Approximate values: calculated results with some random noise added.

With the approximate HSE06+SOC functional, the valence band discontinuity ΔEv (positive if higher in the first layer) for the AlAs0.4375Sb0.5625/Al0.0625Ga0.9375As0.4375Sb0.5625 heterojunction, coherently strained to (001)-oriented AlAs0.4375Sb0.5625 works out to about -0.77 eV.
The entry for diffusion of copper-site rhenium via copper vacancies in copper (Cu) (Fm-3m, No. 225, fcc) (remark: The lowest form has the vacancy as far from the guest as the definition allows, so they may repel, and be kept together only by the definition) records the approximate DFT-r2SCAN activation energy for diffusion (Ea) as about 2.25 eV.
The approximate DFT-HSE06 functional places the metastable transition level ε(+/0) measured down from the CBM for interstitial oxygen complexed with interstitial oxygen in ordered Hf0.5Zr0.5O2 (Pc, No. 7, ordered mixed crystal) at about 5.07 eV.
The E_seg (relative to bulk GaAs) for Se_As at the Al0.25Ga0.75As/GaAs(001) interface (areal density 1.56 × 10¹⁴ cm⁻²), according to approximate DFT-HSE06, is 0.01 eV.
Entry for Ti5Si3 on Ge(110): approximate r2SCAN with HSE06 band edges Schottky barrier to the conduction band = 0.39 eV.
At the approximate DFT-HSE06 level, the metastable transition level ε(+/0) measured from the VBM for the hydrogen interstitial complexed with fluorine incorporated on the oxygen sublattice in baddeleyite (zirconium dioxide) is 3.13 eV.
Q: What is the approximate r2SCAN+rVV10 unrelaxed work of separation W_sep for PtTe2 monolayer contacted by Pb(100)? A: about 0.53 J m-2.
For an oxygen-site vacancy complexed with sodium incorporated on the magnesium sublattice in magnesia (MgO) (Fm-3m, No. 225), we find the approximate DFT-r2SCAN lowest obtained energy ΔE_min at 4.7 Å defect spacing and charge +1, measured from the closest-pair configuration to be 0.40 eV.
For the metastable transition level ε(+/0) measured down from the CBM for nitrogen incorporated on the oxygen sublattice in wurtzite zinc(II) oxide, the approximate DFT-HSE06 value is about 1.51 eV.
For reference, the approximate HSE06+SOC valence band discontinuity ΔEv (positive if higher in the first layer) for AlAs0.75P0.25/GaAs0.4375P0.5625 on AlAs0.8125P0.1875(001) is -0.34 eV.
The approximate DFT-r2SCAN activation energy for diffusion (Ea) for diffusion of titanium-site rhenium via titanium vacancies in titanium (Ti) (P63/mmc, No. 194, hcp) is 3.16 eV.
We report the approximate r2SCAN+rVV10 with HSE06 band edges valence band discontinuity ΔEv (positive if higher in the bottom layer) for a vertical Mo0.5W0.5S2/MoTe2 heterostructure of monolayers (remark: this method failed a lab check: barrier for holes) as 0.98 eV.
When a Σ19(331) boundary in iridium with oxygen occupying interstitial position 1 is treated with approximate HSE06 (Ansatz, on a learned potential's structure, mesh ang: 24), the per-defect segregation energy is -2.57 eV.
As for a nitrogen-site vacancy complexed with indium incorporated on the gallium sublattice in wurtzite gallium(III) nitride, the Eb for (In_Ga-V_N)× from In_Ga× + V_N× (> 0 is attractive) with approximate DFT-HSE06 comes out at 1.03 eV.
